Learned estimates of DFT results for known or invented materials (not calculations)

At the ML-r2SCAN meta-GGA level, the (1 1 1) surface plane of Ga3H2Mn6Na3 (space group Pmm2) shows a surface energy γ of 0.81 J m⁻².
At the ML-r2SCAN and r2SCAN+rVV10 level, As3O4Se2Tl3 (space group P-1) shows a low-frequency dielectric constant of 15.6.
At the ML-r2SCAN meta-GGA level, an amorphous SiO2–HfO2 dielectric stack incorporating an interlayer of sodium oxide (remark: a learned potential made the glass; this method failed a lab check; the HfO2 is largely crystalline) shows a threshold voltage shift ΔVth of -1.634 V.
According to ML-r2SCAN+rVV10 with HSE06 band edges, LaAlO3(110) (Pm-3m)/WSe2(0001) (P63/mmc) has a VBM of LaAlO3 relative to WSe2 of -2.32 eV.
At the ML-r2SCAN meta-GGA level, Ga5Mo12Sb5Ta2 (space group I-42m) shows a predicted band gap of 0.00 eV.
At the ML-r2SCAN with hybrid band edges level, amorphous Hf0.8Sc0.2O1.9 on Si (remark: a learned potential made the glass; this method failed a lab check) shows a CBM of Hf0.8Sc0.2O1.9 relative to Si of 1.54 eV.
At the ML-r2SCAN with HSE06's shift level, amorphous La-Sr-Y-O (cation ratio La:Sr:Y = 56:27:17) (remark: a learned potential made the glass; this method failed a lab check) shows a predicted optical band gap Eg from the Tauc plot of 4.67 eV.
At the ML-r2SCAN meta-GGA level, crystalline CuIr/amorphous ZrO2 (remark: a learned potential made the glass; this method failed a lab check) shows an effective metal work function of 4.76 eV.
According to ML-r2SCAN meta-GGA, the (0 0 1) surface plane of Ca2Pd2Sn (space group C2/c) has a surface energy γ of 0.96 J m⁻².
At the ML-r2SCAN+rVV10 level, amorphous Si28.9Hf6.2Al3.9O30.5N30.5 (remark: a learned potential made the glass) shows an energy of formation ΔEf of -2.07 eV/atom.
According to ML-r2SCANh, Ag2O7W2 (space group Fmmm) has a low-frequency dielectric constant of 18.7.
At the ML-r2SCAN+rVV10 level, the (0 0 1) surface plane of Co3Ta2Ti2Zn3 (space group P4/nmm) shows a vacuum work function of 4.15 eV.
At the ML-r2SCAN+rVV10 level, a film of SrMg2As2(10-11) (P-3m1) on InN(10-10) (P63mc) (remark: this method failed a lab check) shows an ideal work of separation (W_sep) of 1.31 J m⁻².
According to ML-r2SCAN with HSE06 band edges, Pt2Ga3 on BAs(001) (remark: this method failed a lab check) has an Ec − EF at the interface of 1.40 eV.
According to ML-HSE06 with spin–orbit coupling, the Zn0.625Mg0.375S/In0.1875Al0.8125As0.625Sb0.375 heterojunction, coherently strained to (110)-oriented GaAs (remark: this method failed a lab check) has a CBM of In0.1875Al0.8125As0.625Sb0.375 relative to Zn0.625Mg0.375S of -0.10 eV.
At the ML-r2SCAN+rVV10 level, amorphous Ge66Nb19Zr15 oxide (remark: a learned potential made the glass) shows a mass density of 4.04 g/cm³.
At the ML model of a dielectric-dependent hybrid with spin–orbit coupling level, the β-Al0.75In0.25GaO3/β-AlGaO3 heterojunction, coherently strained to (−201)-oriented β-Al0.75Ga1.25O3 (remark: this method failed a lab check) shows a VBM of β-Al0.75In0.25GaO3 relative to β-AlGaO3 of 0.32 eV.
According to ML-DFT-LDA, Ge4LiY (space group F-43m) has a predicted band gap of 0.00 eV.
At the ML-r2SCAN+rVV10 level, C4H8N2O6U (space group C2/c) shows an average electron effective mass of 41 m0.
At the ML-r2SCAN meta-GGA level, Ag2MgSSe3Si (space group Pc) shows an incompressibility of 52 GPa.
At the ML-r2SCAN meta-GGA level, the (100) surface of Ba2V2O7 (space group P-1) shows a surface energy γ of 0.44 J m⁻².
According to ML-r2SCAN+rVV10, AsI2S (space group C2/m) has an average LTC at 300 K excluding isotope scattering, from r2SCAN Boltzmann transport calculations of 0.69 W m⁻¹ K⁻¹.
According to ML-r2SCAN meta-GGA, BaMgMoO6Sr (space group F-43m) has an electronic part of the relative permittivity (εel) of 4.48.
At the ML-DD-RSH-CAM level, Cl at the S position in MoS2 (space group P63/mmc) (remark: further charges may be stable) shows a (+/0) thermodynamic transition level above the valence band edge of 0.90 eV.
According to ML-r2SCAN+rVV10 with HSE06 band edges, a Ga(111) (Cmce) contact on Zn2V2O7(110) (C2/m) (remark: this method failed a lab check) has an Ec − EF at the interface of 0.31 eV.
According to ML-r2SCAN on a learned potential's paths, Al migration by the interstitial mechanism in FeAl3 (space group I4/mmm) (path: the easiest) has an E_mig of 0.47 eV.
At the ML-r2SCAN+rVV10 and HSE06 level, Al2O4Sn (space group C2) shows an electronic part of the relative permittivity (εel) of 3.46.
At the ML-r2SCAN meta-GGA level, Co3La5Mg (space group C2/m) shows a predicted band gap of 0.00 eV.
At the ML-r2SCAN meta-GGA level, (Pm,Sc)Ox-inserted amorphous SiO2/HfO2 (inserted cations: 75% Pm, 25% Sc) (remark: a learned potential made the glass; this method failed a lab check; the HfO2 is largely crystalline) shows a threshold voltage shift ΔVth of -0.469 V.
At the ML-r2SCAN meta-GGA level, C6Ta5Zr (space group C2/m) shows a resistivity ρ at 300 K of 21.1 uOhm cm.
At the ML-HSE06 hybrid DFT level, amorphous Ge11As21Si68 (remark: a learned potential made the glass) shows a predicted band gap excluding tail states of 1.98 eV.
According to ML-r2SCAN meta-GGA, NdZnGa3 (space group I4mm) has a heat of formation of -0.54 eV/atom.